Surrogate-model predictions

compound; theory; remark; work of separation [J/m²]
Ti2C(110) [Fd-3m] covered by Ag(110) [Fm-3m]; estimated r2SCAN+rVV10; -; 3.41
Si2N2O(100) [Cmc21] covered by Cr2AlC(0001) [P63/mmc]; estimated r2SCAN+rVV10; this method failed a lab check: work of separation; 3.17
CuFeO2(01-12) [R-3m] covered by Mg(10-11) [P63/mmc]; estimated r2SCAN+rVV10; this method failed a lab check: work of separation; 1.45
Re(10-10) [P63/mmc] covered by Cu3Au(111) [Pm-3m]; estimated r2SCAN+rVV10; -; 4.17
GaN(100) [F-43m] covered by InAs(100) [F-43m]; estimated r2SCAN+rVV10; -; 2.79
BaTiO3(11-20) [R3m] covered by MgGeAs2(001) [I-42d]; estimated r2SCAN+rVV10; -; 1.14
TiAl(101) on V-terminated SrVO3(001); estimated r2SCAN+rVV10; this method has passed no lab check, and failed one on pairs that react; 2.54
MgAl2O4(110) [Fd-3m] covered by LaMg(110) [Pm-3m]; estimated r2SCAN+rVV10; this method failed a lab check: work of separation; 1.66
Ba2NF(10-14) [R-3m] covered by BaNb4O6(001) [P4/mmm]; estimated r2SCAN+rVV10; this method failed a lab check: work of separation; 2.4
BaCl2(001) [Pnma] covered by TiAl(110) [P4/mmm]; estimated r2SCAN+rVV10; this method failed a lab check: work of separation; 0.57
Na(110) on Ta-terminated Ta2N(10−11); estimated r2SCAN+rVV10; this method has passed no lab check, and failed one on pairs that react; 1.59
PdCoO2(0001) [R-3m] covered by Sr(10-10) [P63/mmc]; estimated r2SCAN+rVV10; -; 4.59